Approximate values: calculated results with some random noise added.

The approximate DFT-HSE06 E_bind for (P_Si-Siᵢ)[0] from P_Si[+] + Siᵢ[-] (positive if bound) for P on Si's site next to interstitial Si in diamond cubic Si (Fd-3m) (remark: P_Si–Si_i(0) has rearranged away from the named sites) is 1.56 eV.
For B on C's site next to Cl on C's site in 4H-SiC (P63mc), the E_bind for (B_C-Cl_C)[2-] from B_C[-] + Cl_C[-] (positive if bound) expected from approximate DFT-r2SCAN is about 0.28 eV.
The approximate DFT-HSE06 value of the E_bind for (C_N-O_N)[2-] from C_N[-] + O_N[-] (positive if bound) for a carbon dopant on a nitrogen site paired with an oxygen dopant on a nitrogen site in aluminum nitride (AlN) is -0.32 eV.
Here the E_bind for (Ge_Si-V_N)[3+] from Ge_Si[0] + V_N[3+] (positive if bound) for a germanium dopant on a silicon site paired with the nitrogen vacancy in beta-silicon nitride is given by approximate DFT-r2SCAN as 0.54 eV.
Evaluating the E_bind for (Ge_Y-Ge_Y)[2+] from Ge_Y[+] + Ge_Y[+] (positive if bound) for a germanium dopant on an yttrium site paired with a germanium dopant on an yttrium site in bixbyite yttria with approximate DFT-HSE06 gives 0.90 eV.
The approximate DFT-HSE06 data give the E_bind for (In_Ga-In_Ga)[0] from In_Ga[0] + In_Ga[0] (positive if bound) for an indium dopant on a gallium site paired with an indium dopant on a gallium site in monoclinic gallium(III) oxide as 0.19 eV.
Property: E_bind for (Li_Mg-Ti_Mg)[0] from Li_Mg[-] + Ti_Mg[+] (positive if bound); system: a lithium dopant on a magnesium site paired with a titanium dopant on a magnesium site in magnesium oxide (MgO); approximate PBE0 value: 0.84 eV.
In approximate DFT-HSE06, the E_bind for Fermi level at the host's own trapped hole's level (positive if bound) associated with a zirconium dopant on a scandium site paired with the hydrogen interstitial in cubic scandia is about -0.10 eV.
For a system consisting of C on O's site next to Cl on O's site in monoclinic ZrO2 (P21/c) (remark: a level of C_O–Cl_O may be missing), the approximate DFT-HSE06 E_bind for (C_O-Cl_O)[-] from C_O[2-] + Cl_O[+] (positive if bound) is 0.37 eV.
The short answer is that the approximate DFT-HSE06 E_bind for EF = Ev + Eg/2 (positive if bound) for a vacancy of Te next to a vacancy of Te in zinc-blende CdTe (F-43m) is about 0.0 eV.
Density functional theory with approximate DFT-HSE06 puts the E_bind for (Mg_Zr-Ti_Zr)[2-] from Mg_Zr[2-] + Ti_Zr[0] (positive if bound) for a magnesium dopant on a zirconium site paired with a titanium dopant on a zirconium site in monoclinic zirconium dioxide at 0.1 eV.
Entry for a carbon dopant on an oxygen site paired with a tantalum dopant on a hafnium site in monoclinic hafnia (P2₁/c): approximate DFT-r2SCAN E_bind for (C_O-Ta_Hf)[2+] from C_O[+] + Ta_Hf[+] (positive if bound) = about -0.1 eV.
The entry for an indium dopant on a tin site paired with an antimony dopant on a tin site in rutile tin dioxide (P4₂/mnm) records the approximate DFT-HSE06 E_bind for p-type limit, EF = Ev (positive if bound) as -0.11 eV.
Modelling a chlorine dopant on a sulfur site paired with a titanium dopant on a molybdenum site in 2H-molybdenum disulphide with approximate DFT-r2SCAN, one finds that the E_bind for (Cl_S-Ti_Mo)[0] from Cl_S[+] + Ti_Mo[-] (positive if bound) is 0.67 eV.
Based on approximate PBE0, the E_bind for (Hf_Si-Hf_Si)[3-] from Hf_Si[2-] + Hf_Si[-] (positive if bound) for a hafnium dopant on a silicon site paired with a hafnium dopant on a silicon site in β-silicon nitride (P6₃/m) (remark: some electrons of Hf_Si–Hf_Si(-3) may be the host's own; some electrons of Hf_Si(-2) may be the host's own) is estimated at about -0.4 eV.
We consider a calcium dopant on a lanthanum site paired with a nitrogen dopant on an oxygen site in rhombohedral LAO (remark: Ca_La–N_O(+5) may not be converged), for which the approximate PBE0 E_bind for (Ca_La-N_O)[5+] from Ca_La[+] + N_O[4+] (positive if bound) is about 2.54 eV.
Going by approximate DFT-HSE06, the E_bind for (O_Se-Ta_W)[0] from O_Se[0] + Ta_W[-] + h⁺ (positive if bound) for O on Se's site next to Ta on W's site in 2H-WSe2 (P63/mmc) should be 0.2 eV.
What does approximate DFT-HSE06 give for the E_bind for (Mg_Hf-Ti_Hf)[0] from Mg_Hf[0] + Ti_Hf[0] (positive if bound) of Mg on Hf's site next to Ti on Hf's site in monoclinic HfO2 (P21/c)? 0.1 eV.
